amorphous Si0.43Zr0.25Al0.18Sr0.14O1.42N0.23 was studied in ML-r²SCAN+rVV10 (remark: a learned potential made the glass), where its mean nearest-neighbour bond distance equals 2.015 Å. Within ML-r²SCAN+U, the potassium silver plutonium chloride KAgPuCl6 (P-31c, #163) is found to have a density of 3.59 g/cc. Within ML-r²SCAN+rVV10, Ba3La2Sb4 (C2/c) is found to have an estimated smallest direct gap of 0.62 eV. Within ML-r²SCAN+rVV10 shifted to the HSE06 gap, CuSbTe2 (P3m1) is found to have an optical absorption edge at 10 μm⁻¹ (direct transitions only) of 1.19 eV. Within ML-r²SCAN, Sr3Y2Al4Pd5Au10 (P1) is found to have a reflectivity (450 nm) of 48.5 %. Within ML-r²SCAN, intermetallic Mg3IrPt2In3 (P-62m, #189) is found to have a localised surface plasmon Q factor (−ε_1/ε_2) for 633 nm light of 0.72. CaZr(GaO3)2 (R-3) was studied in ML-HSE06, where its birefringence equals 0.149. Within ML-HSE06+SOC, Hg0.625Mg0.375Te/CdTe on Zn0.5625Cd0.4375Te(001) is found to have an estimated E_g(Hg0.625Mg0.375Te) of 0.75 eV. intermetallic Zr3In (I-4, #82) was studied in ML-r²SCAN, where its bandgap calculated with spin–orbit coupling (SOC) equals 0.00 eV. Within ML-r²SCAN+rVV10, intermetallic Ba6Zn2Ga (Fmmm, #69) is found to have an imaginary part of the interband dielectric function at 0.75 eV of 28.8. Within ML-r²SCAN, the strontium vanadium nickel oxide SrV2NiO7 (C2/m, #12) is found to have a F_vib including zero-point energy at 50 K of 71.1 meV per atom. Within ML-r²SCAN, Sc5ZnSn3 (P63/mcm) is found to have a Ranganathan–Ostoja-Starzewski anisotropy index of 0.099.